According to ML-r²SCAN, Pd4GaSn (P4/mmm) has an imaginary part of the interband dielectric function at 0.75 eV of 21.0. At the ML-r²SCAN level, Sr2Hf4InGa6Ag3 (P4/mmm) shows an elastic constant C44 of 41.3 GPa. At the ML-r²SCAN with HSE06 band edges level, a Bi vacancy in orthorhombic BiNbO4 (growth conditions most conducive to defect formation) (remark: further charges may be stable) shows a formation energy at the VBM for charge state -1 of 6.12 eV. At the ML-r²SCAN level, SrYMg3 (Cmcm) shows an unscreened Drude plasma frequency ħω_p of 3.18 eV. According to ML-r²SCAN+rVV10, Mo6RhI10 (P-1) has a density of states effective mass of holes of 4.0 mₑ. According to ML-r²SCAN, Ca4SiNi3GeRh3 (Immm) has a mean acoustic wave velocity of 2.90 km/s. At the ML-r²SCAN level, Ni12B3P (P1) shows a θD of 480 K. At the ML-r²SCAN level, MoCrPt14 (P4/mmm) shows a DOS spin polarization at EF of 14 %. According to ML-r²SCAN+rVV10, the CoSn(10-10) (P6/mmm)/Ta3B2(111) (P4/mbm) interface has a work function difference (CoSn minus Ta3B2) of -0.06 eV. According to ML-r²SCAN+rVV10, CoSc3Rh4Te4 (R3m) has a DOS at EF of 0.253 per eV per atom. At the ML-r²SCAN level, La3Nd10Sc3O24 (C2) shows a Frohlich coupling strength for holes of 5.4. At the ML-r²SCAN level, Zr2MnNbPd2Au2 (P3m1) shows a product of bulk resistivity and mean free path (ρ0λ) along the optimal axis of 16.2 ×10⁻¹⁶ Ω m².